Surrogate-model predictions

We ran ML-r2SCAN+rVV10 on Fm-3m Li3Sb(111) on P4mm BaTiO3(210) and found that its work of separation is 1.5 J/m².